{"formula": "Ir3Lu/a-HfSiO4", "xc": "ML-DFT-r2SCAN", "remark": "a learned potential made the glass; this method failed a lab check", "effective gate work function φm,eff [eV]": 4.2}